Estimates from a network trained on simulations for possibly hypothetical materials

According to ML-r2SCAN with HSE06 band edges, Sc2Pt/AlGaN2(000-1) (remark: this method failed a lab check) has an electron barrier of 1.59 eV.
According to ML-r2SCAN with HSE06 band edges, Ir2Si on CdTe(001) (remark: this method failed a lab check) has an electron barrier of 0.53 eV.
According to ML-r2SCAN with HSE06 band edges, Ag3Sb/Cd2SeTe(001) (remark: this method failed a lab check) has an electron barrier of 0.11 eV.
At the ML-r2SCAN with HSE06 band edges level, NbO/ZnO(10-10) (remark: this method failed a lab check) shows an electron barrier of -0.04 eV.
At the ML-r2SCAN with HSE06 band edges level, CaGe/β-Ga2O3(010) (remark: this method failed a lab check) shows an electron barrier of 0.07 eV.
At the ML-r2SCAN with HSE06 band edges level, Pd5In3/AlGaSb2(001) (remark: this method failed a lab check) shows an electron barrier of 0.45 eV.
According to ML-r2SCAN with HSE06 band edges, Sc3In on H-terminated diamond(001) (remark: this method failed a lab check) has an electron barrier of 4.53 eV.
According to ML-r2SCAN with HSE06 band edges, NiP/InP(100) (remark: this method failed a lab check) has an electron barrier of 0.41 eV.
According to ML-r2SCAN with HSE06 band edges, Nb2Se3/Ge(111) (remark: this method failed a lab check) has an electron barrier of 0.53 eV.
According to ML-r2SCAN with HSE06 band edges, ScGe on O-terminated diamond(110) (remark: this method failed a lab check) has an electron barrier of 3.35 eV.
According to ML-r2SCAN with HSE06 band edges, RuZn3 on AlGaN2(0001) (remark: this method failed a lab check) has an electron barrier of 1.87 eV.
According to ML-r2SCAN with HSE06 band edges, TiB/4H-SiC(0001) (remark: this method failed a lab check) has an electron barrier of 1.00 eV.